Estimates, from a fitted model

Each compound, then its ML-estimated hardness [GPa]
NaH5B6S: 2.25
K4B2O5 [C2/c]: 2.14
Cr-V-Fe-Ni compound Cr0.05V0.15Fe0.4Ni0.4: 2.72
SrTeAs: 2.71
InTeAu: 2.32
TiNb4AlAuC3: 6.3
Ge2Te0.97Ba0.03Se: 1.49
Eu-Pt compound EuPt4: 3.52
EuAl(CuTe2)2: 1.99
BaGa2SiSe6: 4.18
NiTe4Ti2: 2.96
Hf-Au compound HfAu2: 2.21
Zn-Sn-Mg compound Zn2SnMg2: 3.21
ScRh3B0.44C0.56: 7.8
Mg9Sn2Hf3Se19: 2.58
RbTi3I7O24: 3.34
Al0.6935Sc0.0365Cr0.934Si0.336 (aluminum scandium chromium silicide): 8.2
Ti(CuP)2: 5.6
Ti3P6Si2S25: 1.79
TlRhO2 (thallium rhodium oxide): 4.25
EuCeCuTe3 (europium cerium copper telluride): 1.67
Ta0.2BTi0.8: 25.0
Hf-Ni-Ti compound HfNiTi: 7.0
Sm4Al2O9 (samarium aluminum oxide): 8.0
LiC8 (lithium carbide) [#180]: 16.6
TeO6: 2.25
Sn0.28Sb1.72Pt: 6.6
GeB2O5: 10.6
BaAgBiS3 (barium silver bismuth sulfide): 1.36
TmSi2C2: 9.0
MnB6 (manganese boride): 29.8
ReAu [P63/mmc]: 3.27